Estimates for ideal, clean interfaces

compound; theory; remark; interfacial work of separation [J/m2]
D03 Fe3Si(110)/tetragonal Ti5Si4(001) junction; estimated r²SCAN+rVV10; -; 3.24
R-3m CuGaO2(01-12) on C2/m BaBiO3(010); estimated r²SCAN+rVV10; -; 1.13
cubic FeCo(110)/orthorhombic HfSi(001) junction; estimated r²SCAN+rVV10; -; 3.49
hexagonal LaGa2(0001)/tetragonal CuAlS2(110) junction; estimated r²SCAN+rVV10; this method failed a lab check: work of separation; 1.64